ML-r²SCAN gives Mo4Ga3Sc17 (P321) an E_f of -0.20 eV/atom.
ML-r²SCAN predicts that CaVCoHg8Ir (P6_3/mmc) has a plasma energy ħω_p of 2.73 eV.
ML-r2SCAN+U predicts that the (01-12) surface of Ni3Mn3V4O16 (R32) has a surface energy of 0.94 J m-2.
ML-r²SCAN predicts that Zn8Te7Se(100) surface (F-43m) has a surface energy of 0.44 J m-2.
ML-r2SCAN+rVV10 gives amorphous Hf0.58Si0.36Nb0.06O1.85N0.12 (remark: a learned potential made the glass) a gravimetric density of 6.54 g/cm³.
ML-r²SCAN gives La2Y12S3N6F10(100) surface (C2) an E_vac − EF of 2.48 eV.
ML-r2SCAN+rVV10 with HSE06 band edges gives a Ta2Se contact to ML MoSe2 (remark: this method failed a lab check) an n-type barrier height of 0.29 eV.
ML-r2SCAN+rVV10 gives Fm-3m Li2O(111) on Pm-3m Mg3NF3(100) (remark: this method failed a lab check) an interfacial work of separation of 0.99 J m-2.